Surrogate-model predictions

ZnO, Se_O-F_i complex by surrogate HSE06 (remark: shallow levels aren't counted) => transition level above valence band (+3/+2) 0.26 eV
alpha-quartz SiO2 [P3221], N on O's site next to a vacancy of Si by surrogate HSE06 (remark: shallow levels aren't counted) => transition level above valence band (0/-1) 3.77 eV
hexagonal La2O3 [P-3m1, #164], Cl_O-I_O complex by ML-estimated HSE06 (remark: shallow levels aren't counted) => transition level above valence band (-1/-2) 5.11 eV
2H-WS2, Al_W-Na_i complex by ML-estimated HSE06 => binding energy (positive if they attract) (between neutral defects) 1.98 eV
rutile TiO2 [P42/mnm], Cl on O's site next to a vacancy of Ti by ML-estimated HSE06 => binding energy (positive if they attract) (Cl_O(+1) + v_Ti(0) → Cl_O–v_Ti(+1)) 1.12 eV
zinc blende SiGe, F_Si-Sn_Ge complex, atomically ordered alloy by estimated HSE06 => binding energy (positive if they attract) (F_Si(0) + Sn_Ge(0) → F_Si–Sn_Ge(0)) 0.74 eV
HfZrO4 [Pc], Re on Hf's site next to W on Hf's site, an ordered alloy by ML-estimated HSE06 (remark: shallow levels aren't counted) => transition level above valence band (+1/0) 3.7 eV
diamond (C), substitutional titanium dopant paired with a substitutional vanadium dopant by ML-predicted HSE06 (remark: shallow levels aren't counted) => transition level below conduction band (-1/-2) 0.07 eV
polar orthorhombic HfO2, phosphorus hopping between interstitial positions, q=+3 by ML-estimated r2SCAN => migration barrier 1.41 eV
alpha-quartz GeO2 [P3_121, #152], Hf_Ge-Sc_Ge complex by estimated HSE06 (remark: shallow levels aren't counted) => transition level above valence band (+1/0) 1.11 eV
Si2N2O [Cmc21], Hf on Si's site next to Sn on Si's site by estimated HSE06 => binding energy (positive if they attract) (Hf_Si(0) + Sn_Si(-2) → Hf_Si–Sn_Si(-2)) 0.54 eV
diamond cubic Si [Fd-3m], interstitial Cl next to interstitial O by estimated HSE06 => binding energy (positive if they attract) (Cl_i(+1) + O_i(0) → Cl_i–O_i(+1)) 0.72 eV